Within ML-HSE06 hybrid DFT, FeTiN (P4/nmm) is found to have a predicted energy gap of 0.00 eV.
CaIrAs (I41md) was studied in ML-HSE06 hybrid DFT, where its predicted energy gap equals 0.00 eV.
MgBaP₂O₇ (P2₁/c) was studied in ML-HSE06 hybrid DFT, where its predicted energy gap equals 7.11 eV.
Within ML-DD-RSH-CAM with spin-orbit coupling, Be₅HgI₁₂ (P1) is found to have a predicted energy gap of 4.35 eV.
Within ML-HSE06 hybrid DFT, SnCaCl₆ (R3̄) is found to have a predicted energy gap of 4.21 eV.
Within ML-HSE06 hybrid DFT, VNb₂Ra₃O₉ (P3̄m1) is found to have a predicted energy gap of 1.46 eV.
PrClF₂ (P3̄m1) was studied in ML-HSE06 hybrid DFT (remark: 4f levels left out), where its predicted energy gap equals 7.03 eV.
Within ML-HSE06 hybrid DFT, Mo₈Se₁₁S₁₄ (P3̄) is found to have a predicted energy gap of 1.68 eV.